Machine-learning estimates for real and hypothetical materials

SrZnGe2 (Cmcm); ML-r2SCAN+rVV10; predicted bandgap: 0.00 eV
Ru(SO4)2 (P63/m); ML-DFT-r2SCAN; ΔHf: -1.17 eV/atom